Rough figures, taken from calculations and perturbed at random.

As for P in place of Ge or Si at the interface of Si0.5Ge0.5 on Si(110) (1.19×10¹⁴ per cm²) (remark: the alloy is an ordered stand-in), the segregation energy (from the interior of Si0.5Ge0.5) with approximate DFT-r2SCAN comes out at about -0.01 eV.
Approximate DFT-HSE06 predicts the migration barrier (in all three dimensions) for vanadium migration by the interstitial mechanism in SrTiO3 (I4/mcm, tetragonal, charge +5) to be about 1.81 eV.
Based on approximate DFT-HSE06, the transition level below conduction band (+5/+3) for the Ga$_\text{i}$–S$_\text{O}$ pair in beta-Ga$_{2}$O$_{3}$ (remark: S_O–Ga_i(+5) may not be converged; S_O–Ga_i(+3) may not be converged) is estimated at about 2.94 eV.
The value we adopt for the approximate r²SCAN (VASP, relaxed) segregation energy from the bulk of arsenic in place of germanium at site 5, coordinated to 3 Ti and 2 Si, inside the amorphous Ti$_{0.33}$(Si,Ge)0.67 layer contacting the Si$_{0.5}$Ge$_{0.5}$ substrate (sample 3) is about -1.33 eV.
Applied to the C$_\text{Si}$–B$_\text{Si}$ pair in β-Si$_{3}$N$_{4}$ (No. 176), approximate DFT-HSE06 gives the binding energy (positive if they attract) (between neutral defects) as about 0.5 eV.
The approximate DFT-HSE06 data give the migration barrier (in all three dimensions) for migration of the Ti$_\text{Zn}$–V$_\text{Zn}$ pair in zinc-blende ZnS (q = 0) as about 1.2 eV.
The electron barrier that approximate r²SCAN+rVV10 with HSE06 band edges assigns to Ni(001) bonded to AlF$_{3}$(10$\bar{1}$0) (rhombohedral trifluoride type) is about 2.5 eV.
Applied to W vacancy in 2H-WSe2 (P63/mmc), approximate DFT-HSE06 gives the transition level below conduction band (-1/-2) as about 0.6 eV.
The approximate DFT-r2SCAN functional places the segregation energy at the deepest site for potassium in copper at 500 K at about -2.22 eV.
Our approximate r²SCAN+rVV10 with HSE06 band edges estimate of the electron barrier from the lower sheet into the upper for 1L-WSi$_{2}$N$_{4}$/1L-In2Se3-tet is 1.5 eV.
With exchange and correlation described by approximate PBE0, the transition level above valence band (-2/-4) for the Ga$_\text{Hf}$–Al$_\text{Hf}$ pair in ordered Hf$_{0.5}$Zr$_{0.5}$O$_{2}$ (No. 7, chemically ordered alloy) (remark: some electrons of Al_Hf–Ga_Hf(-4) may be the host's own; Al_Hf–Ga_Hf(-4) may not be converged) is 4.99 eV.
The approximate r²SCAN with HSE06 band edges hole barrier for AuGa in contact with 3C-SiC(001) (remark: this method failed its lab check) is about 2.33 eV.
Note that the approximate DFT-HSE06 transition level below conduction band (-1/-2) for the V$_\text{Ge}$–Sb$_\text{Si}$ pair in zinc-blende Si$_{0.5}$Ge$_{0.5}$ (No. 216, chemically ordered alloy) (remark: Sb_Si–v_Ge(-1) can rearrange into a lower defect; Sb_Si–v_Ge(-2) can rearrange into a lower defect; Sb_Si–v_Ge can rearrange into a lower defect) is 0.15 eV.
The solute-vacancy binding energy (positive if they attract) obtained with approximate DFT-r2SCAN for Ru migration by the vacancy mechanism in Rh (Fm-3m, fcc, on Rh's site, paired with a vacancy of Rh) is about 0.02 eV.
[approximate DFT-HSE06] The migration barrier (within the (0 1 0) plane) for interstitial He (He$_\text{i}$) diffusion in ordered ferroelectric Hf$_{0.5}$Zr$_{0.5}$O$_{2}$ (q = 0) is about 0.95 eV.
With exchange and correlation described by approximate DFT-r2SCAN, the valence band offset (Ge less Si) for the junction formed by a layer of Ge on (110)-oriented Si is 0.71 eV.
